Estimates from a network trained on simulations for known or invented materials

## cubic GaCuIrHf in F-43m, #216
ML-DFT (r2SCAN) results
rms electron group velocity at E_F: 4.94 ×10⁵ m/s

## monoclinic Ba5OF2 in Cm, #8
ML-DFT (r2SCAN) results
rms electron group velocity at E_F: 2.18 ×10⁵ m/s

## monoclinic Ti2CoTe4 in C2/m, #12
ML-DFT (r2SCAN) results
rms electron group velocity at E_F: 2.54 ×10⁵ m/s

## monoclinic Ti5AlIr4S15 in C2/m, #12
ML-r2SCAN+U results
rms electron group velocity at E_F: 1.88 ×10⁵ m/s

## tetragonal Pt3Hf9Y8Ba4 in P4/mmm, #123
ML-DFT (r2SCAN) results
rms electron group velocity at E_F: 2.30 ×10⁵ m/s

## tetragonal ordered Ca1.5Ba0.5Pd in P4/mmm, #123
ML-DFT (r2SCAN) results
rms electron group velocity at E_F: 5.01 ×10⁵ m/s

## orthorhombic Sn7Zn4La3 in Pmmm, #47
ML-DFT (r2SCAN) results
rms electron group velocity at E_F: 6.16 ×10⁵ m/s

## HfRh4Ge2Sn in P4/mmm
ML-DFT (r2SCAN) results
rms electron group velocity at E_F: 5.26 ×10⁵ m/s

## tetragonal Ni2Ga2Ge in P4/mbm, #127
ML-DFT (r2SCAN) results
rms electron group velocity at E_F: 7.10 ×10⁵ m/s

## cubic Ru2NbHfPu in Fm-3m, #225
ML-DFT (r2SCAN) results
rms electron group velocity at E_F: 2.81 ×10⁵ m/s

## trigonal La6Ge12Pt3Rh14Au3 in P312, #149
ML-DFT (r2SCAN) results
rms electron group velocity at E_F: 3.92 ×10⁵ m/s

## SrLaAu2Ge2 in Imm2
ML-DFT (r2SCAN) results
rms electron group velocity at E_F: 4.15 ×10⁵ m/s